Estimates, from a fitted model

# ML-estimated thermal conductivity [W m⁻¹ K⁻¹]; ML-estimated temperature of fusion [kelvin]; ML-estimated enthalpy of formation ΔH_f [eV/atom]; ML-estimated bulk modulus [GPa]
lithium aluminum sulfide LiAlS2 10 1498 -1.5 50
CuPrSCl2 0.78 1045 -1.9 51
barium zirconium oxide Ba3Zr2O7 2.3 2398 -3.6 130
scandium bromide ScBr3 1.7 1009 -2.0 15.5
cesium yttrium sulfide CsYS2 2.3 1880 -2.2 46.1
KBi(MoO4)2 1.4 1084 -1.9 49.0
CuPPd [Pnma, No. 62] 14 1092 -0.35 137
lanthanum zirconium titanium oxide La2Zr1.8Ti0.2O7 1.6 2374 -3.8 160